{"compound": "Ca₄GeP₄", "space_group": "P4₂/nmc, No. 137", "method": "ML-r2SCAN meta-GGA", "hole mass [m_e]": 0.96}
{"compound": "N2Te3Cl2", "space_group": "P21", "method": "ML-r2SCAN+rVV10", "hole mass [m_e]": 0.84}